| Compound | Symmetry | Functional | Free-carrier plasma frequency [eV] |
|---|---|---|---|
| CaMg2In3 | P6_3/mmc | ML-r2SCAN | 5.2 |
| SrLa3ZnSi2 | F-43m | ML-r2SCAN | 1.7 |
| Hf2Zr | Cmcm | ML-r2SCAN | 3.8 |
| Hf3BiAs | Cmcm | ML-r2SCAN | 2.7 |